As3Dy9NbSe12Ta2 in Immm, orthorhombic | ML-r²SCAN+rVV10 | ε2 at 1.25 eV excluding the intraband (Drude) term: 8.2
GeNi3Pb2Ru2Si3Y2 in Cm, monoclinic | ML-DFT (r2SCAN) | ε2 at 1.25 eV excluding the intraband (Drude) term: 25.3
N3YZr2 in P-3m1, trigonal | ML-DFT (r2SCAN) | ε2 at 1.25 eV excluding the intraband (Drude) term: 4.97
Fe3Mn5Si16 in P4/mmm, tetragonal | ML-DFT (r2SCAN) | ε2 at 1.25 eV excluding the intraband (Drude) term: 9.2